Surrogate-model predictions

surrogate r2SCAN+rVV10 gives orthorhombic ScAlN2(010) [wurtzite (10-10)] with a cubic Mo3Si(110) overlayer (remark: this method failed a lab check: work of separation) a work of separation of 3.02 J/m². surrogate r2SCAN+rVV10 gives I4/mmm WSi2(001) on I4/mmm Y2BiO2(001) a work of separation of 2.78 J/m².